Estimated by a model fitted to DFT

{"compound": "baddeleyite-type HfO2", "system": "S–As complex (S(O)–As(Hf))", "method": "surrogate HSE06", "binding energy of the complex (energy cost of separating the pair) for As(Hf) (q = -1) + S(O) (q = 0) → (As(Hf)-S(O)) (q = -1) [eV]": 1.16}
{"compound": "α-Al2O3", "space_group": "R-3c", "system": "Re on Al's site next to Y on Al's site", "method": "ML-HSE06", "binding energy of the complex (energy cost of separating the pair) for neutral pair from neutral constituents [eV]": 0.28}